Surrogate-model predictions

With ML-estimated r2SCAN+rVV10, we obtain for the BaNb7O9 (001)/TiC (100) interface an interfacial work of separation of 2.6 J/m^2.

Calculations on Fm-3m BaO(100) on P-31m SrSb2O6(10-12) with ML-estimated r2SCAN+rVV10 yield an interfacial work of separation of 1.1 J/m^2.

With ML-estimated r2SCAN+rVV10, we obtain for the TmTl (110)/Li2AgSb (110) interface (remark: this method failed a lab check: work of separation) an interfacial work of separation of 1.4 J/m^2.

With ML-estimated r2SCAN+rVV10, we obtain for Cmcm CaAg(010) on P63/mmc Ru(0001) an interfacial work of separation of 2.5 J/m^2.

Calculations on the Sn (100)/TiB2 (10-12) interface with ML-estimated r2SCAN+rVV10 yield an interfacial work of separation of 2.5 J/m^2.

Calculations on the LaSn3 (100)/AgCl (100) interface with ML-estimated r2SCAN+rVV10 (remark: this method failed a lab check: work of separation) yield an interfacial work of separation of 1.1 J/m^2.

Calculations on the Ta4AlC3 (0001)/Au (100) interface with ML-estimated r2SCAN+rVV10 yield an interfacial work of separation of 4.1 J/m^2.

Calculations on the ThSe (100)/Ir (110) interface with ML-estimated r2SCAN+rVV10 yield an interfacial work of separation of 3.9 J/m^2.

With ML-estimated r2SCAN+rVV10, we obtain for Fm-3m HgPo(110) on P42/ncm AuBr(001) (remark: this method failed a lab check: work of separation) an interfacial work of separation of 0.3 J/m^2.

With ML-estimated r2SCAN+rVV10, we obtain for Fm-3m Rh(111) on Fm-3m YP(100) an interfacial work of separation of 2.9 J/m^2.

Calculations on the PdCu3 (111)/Pr2O2S (0001) interface with ML-estimated r2SCAN+rVV10 (remark: this method failed a lab check: work of separation) yield an interfacial work of separation of 1.2 J/m^2.

Calculations on the Ho (0001)/Sr2NBr (10-14) interface with ML-estimated r2SCAN+rVV10 (remark: this method failed a lab check: work of separation) yield an interfacial work of separation of 1.2 J/m^2.

With ML-estimated r2SCAN+rVV10, we obtain for Au (111)/CaMoO4 (001) (scheelite structure) (remark: this method failed a lab check: a work of adhesion's change between two substrates) an interfacial work of separation of 0.4 J/m^2.

Calculations on the MgCl2 (0001)/CuScS2 (11-20) interface with ML-estimated r2SCAN+rVV10 yield an interfacial work of separation of 0.2 J/m^2.

With ML-estimated r2SCAN+rVV10, we obtain for the TaN (10-10) (P-62m)/PrN (100) interface (remark: this method failed a lab check: work of separation) an interfacial work of separation of 2.5 J/m^2.

With ML-estimated r2SCAN+rVV10, we obtain for the Sm (0001)/NiSi2 (111) interface an interfacial work of separation of 3.6 J/m^2.

With ML-estimated r2SCAN+rVV10, we obtain for the AuZn (110)/SrGa4 (112) interface an interfacial work of separation of 1.7 J/m^2.

Calculations on the Mo2C (010)/GdVO4 (110) interface with ML-estimated r2SCAN+rVV10 (remark: this method failed a lab check: work of separation) yield an interfacial work of separation of 1.9 J/m^2.

Calculations on P63/mmc Tm(0001) on P42/mnm TiO2(101) with ML-estimated r2SCAN+rVV10 (remark: this method failed a lab check: work of separation) yield an interfacial work of separation of 3.3 J/m^2.

Calculations on the Ru5Si3 (110)/Hf2Ge (211) interface with ML-estimated r2SCAN+rVV10 yield an interfacial work of separation of 4.3 J/m^2.

With ML-estimated r2SCAN+rVV10, we obtain for the ScB12 (110)/LaCuO3 (11-20) interface an interfacial work of separation of 4.4 J/m^2.

With ML-estimated r2SCAN+rVV10, we obtain for the LaPd3 (111)/BiNbO4 (010) interface (remark: this method failed a lab check: work of separation) an interfacial work of separation of 1.8 J/m^2.

Calculations on the Ir3Si4 (100)/SrPd2 (100) interface with ML-estimated r2SCAN+rVV10 yield an interfacial work of separation of 3.2 J/m^2.

Calculations on the ThP (100)/CoSi2 (110) interface with ML-estimated r2SCAN+rVV10 yield an interfacial work of separation of 2.2 J/m^2.